Machine-learning estimates, not calculations

CdCl2(0001) [R-3m] with a Ti8Se3(001) [C2/m] overlayer was studied in ML-r2SCAN+rVV10 (remark: this method failed a lab check: work of separation), where its W_sep equals 1 J/m2.